Estimates, from a fitted model

ML-estimated band gap energy [eV]
RuS1.805O0.095, 1.4
RbZrN2, 2.2
La2Se1.8S1.2, 2.3
NiBi2PdO6, 1.2
KAsS2, 2.2
YLaBe3Cr6O15, 2.9
YbV2GdO8, 3.6
Cu0.9Li0.1N3, 3.4